Output of a DFT surrogate for known or invented materials (not first-principles results):

At the ML-DFT-r2SCAN level, Sr$_{3}$MgGeO$_{6}$ [R-3c] shows a vibrational Helmholtz free energy at 50 K of 58.3 meV/atom.

At the ML-DFT-r2SCAN level, LaCu$_{8}$P$_{4}$ [P-6] shows a ħω_p (intraband, unscreened) of 2.19 eV.